crystal  symmetry  functional  r2SCAN gap with the coupling [eV]
Ra3Ti3O12B2  P-62m  ML-r2SCAN + SOC  2.56
RbSeO2F  P21/m  ML-r2SCAN + SOC  3.86
Ga2PaHf9Rb13S48  P-1  ML-r2SCAN + SOC  1.88
RbBaSiO3F  P-6m2  ML-r2SCAN + SOC  4.71
C4H18B2P2  P2_1/c  ML-r2SCAN + SOC  6.11
C6H12N2P2  P2_1/c  ML-r2SCAN + SOC  3.54
C10H11NiO4S  P-1  ML-r2SCAN + SOC  2.11
Hf2Pd2CuBi  I-42d  ML-r2SCAN + SOC  0.19
MgHfIrAl  F-43m  ML-r2SCAN + SOC  1.21
ThCaO3  Pnma  ML-r2SCAN + SOC  4.65
ScLiNa2Br6  R3  ML-r2SCAN + SOC  3.55
BaBe2P2O8  P-3m1  ML-r2SCAN + SOC  6.27
BiSr3P  Pmmn  ML-r2SCAN + SOC  0.76
Sn2GeO4  P3_2  ML-r2SCAN + SOC  2.33
Cu3As4S3I3  Pnma  ML-r2SCAN + SOC  1.35
AgFr2PS4  P2_12_12_1  ML-r2SCAN + SOC  2.66